According to ML-r2SCAN+rVV10 with HSE06 band edges, a L12 NbIr₃(100) contact to trigonal CaZn₂As₂(10-11) (remark: this method failed a lab check) has a φ_Bn of 0.59 eV.
According to ML-DFT-r2SCAN, LiPtPb₄ (I4/mcm) has an E_f of -0.22 eV per atom.
According to ML-r2SCAN with hybrid band edges, the amorphous YO₀.₉₁N₀.₃₉–GaN interface (remark: a learned potential made the glass; this method failed a lab check) has a CBM of the insulator relative to the semiconductor of 0.75 eV.
According to ML-DFT-r2SCAN, Ni₂VSi (P6₃/mmc) has a bulk resistivity at room temperature of 83 μΩ-cm.
According to ML-r2SCAN+rVV10, a neutral sulfur vacancy (V_S) in Li₇SnS₂ (I4₁md) (S-rich regime) has a formation energy of 4.88 eV.
According to ML-DFT-HSE06, Ba₂HfIr₃O₁₂ (R-3m) has an estimated bandgap of 0.00 eV.
At the ML-r2SCAN with HSE06 band edges level, a calcium vacancy (V_Ca) in anti-bixbyite Ca₃N₂ (at the chemical potential limit most favorable to the defect) (remark: further charges may be stable) shows an E_form (E_F at midgap) of 3.64 eV.
According to ML-DFT-r2SCAN, the (0 1 0) surface of Be₂Mg(CO₃)₃ (Cc) has a VBM depth below vacuum of 7.23 eV.
According to ML-DFT-r2SCAN, the (1 0 2) surface of CuZn₂GaSe₄ (I-42m) has a VBM depth below vacuum of 5.33 eV.
At the ML-r2SCAN+rVV10 level, the CoInP₂S₆ homobilayer (remark: this method failed a lab check) shows a reversible work of separation per unit interface area of 0.263 J/m2.
According to ML-DFT-r2SCAN, the (110) surface of MnTiF6 (Fm-3m) has an E_surf of 0.42 J/m2.
At the ML model of the study of a defect (r2SCAN, against HSE06's band edges, with one trapped carrier's self-interaction removed) level, As on Ge's site in Ca5Ge3O11 (P-1) (remark: further charges may be stable) shows a defect formation energy E_f (E_F at midgap, most favorable chemical potentials) of 0.46 eV.
According to ML-DFT-HSE06, amorphous Si12Sb88 (remark: a learned potential made the glass) has an estimated band gap (tail states excluded) of 1.32 eV.
According to ML-HSE06 + spin-orbit coupling, the junction between Al₀.₆₂₅Ga₀.₃₇₅P₀.₃₇₅Sb₀.₆₂₅ and In₀.₁₂₅Al₀.₁₈₇₅Ga₀.₆₈₇₅As₀.₈₁₂₅P₀.₁₈₇₅, strained to InP (001) (remark: this method failed a lab check) has a VBM of the first layer relative to the second layer of 0.14 eV.
At the ML-DFT-r2SCAN level, the (001) surface of NaLiCd2Al2F12 (I41/acd) (from the bulk band edges) shows a VBM depth below vacuum of 8.42 eV.
According to ML-DFT-r2SCAN, V3Si on β-Ga2O3(-201) has a specific interface energy γ_i of -0.68 J/m2.
At the ML-r2SCAN, quasi-harmonic to first order level, Fe₇La (Im-3m) shows a r²SCAN orientation-averaged coefficient of linear thermal expansion at 300 K of 13.3 ppm/°C.
According to ML-DFT-HSE06, amorphous As45Ge9Se46 (remark: a learned potential made the glass) has an estimated band gap (tail states excluded) of 2.06 eV.
At the ML-r2SCAN+rVV10 with HSE06 band edges level, a Cu₃Au(111) coating on scheelite-structured CaWO₄(001) shows a φ_Bn of 1.33 eV.
At the ML-DFT-r2SCAN level, a neutral Mo vacancy in MoOBr2 (Immm) (Mo-rich) shows a formation energy of 5.01 eV.
According to an ML model of the study of a defect (r2SCAN, against HSE06's band edges, with one trapped carrier's self-interaction removed), a substitutional yttrium impurity at the strontium site (Y_Sr) in SrO₃ (Aea2) (remark: further charges may be stable) has a defect formation energy E_f (E_F at midgap, most favorable chemical potentials) of 0.67 eV.
At the ML-DFT-r2SCAN level, SrHf₂N₃ (P-3m1) shows a bulk modulus B_0 of 198 GPa.
According to ML-HSE06 + spin-orbit coupling, the junction between Zn₀.₁₂₅Mg₀.₈₇₅S₀.₈₇₅Te₀.₁₂₅ and Al₀.₂₅Ga₀.₇₅As, strained to GaAs (001) (remark: this method failed a lab check) has a CBM of the second layer relative to the first layer of -0.19 eV.
At the ML-HSE06 + spin-orbit coupling level, In0.375Ga0.625As/In0.25Ga0.75As on GaAs(001) (remark: this method failed a lab check) shows a CBM of the second layer relative to the first layer of 0.09 eV.
At the ML-r2SCAN+rVV10 level, Cs₃Pb₂I₇ (I4/mmm) shows a hole effective mass m_p* of 0.286 m_0.
At the ML-DFT-r2SCAN level, LaGdSiO5 (P21) (remark: without LO-TO splitting) shows a highest phonon wavenumber at q = 0 (without LO–TO splitting) of 970 cm-1.
According to ML-r2SCAN+rVV10, monolayer WSSe (Se side down) on Co(0001) has a work of adhesion W_adh for rigid separation of 0.94 J/m2.
At the ML-r2SCAN+rVV10 level, the AuSI homobilayer (remark: this method failed a lab check) shows a reversible work of separation per unit interface area of 0.264 J/m2.
According to ML-r2SCAN with HSE06 band edges, TaPt₃/SiGe(001) (remark: this method failed a lab check) has a φ_Bn of 0.75 eV.
According to ML-r2SCAN with HSE06 band edges, a substitutional chlorine impurity at the oxygen site (Cl_O) in Ba₂LaSbO₆ (R-3) (remark: further charges may be stable) has an acceptor level (0/−1) above E_v of 4.23 eV.
At the ML-DFT-PBEsol level, Ir₄TiWTc₄C₅ (Pma2) shows an estimated bandgap of 0.00 eV.
According to ML-DFT-HSE06, a substitutional antimony impurity at the silicon site (Sb_Si) in ordered MgSn₀.₅Si₀.₅N₂ (Pmn2₁) (remark: further charges may be stable) has a donor level (+1/0) above E_v of 2.98 eV.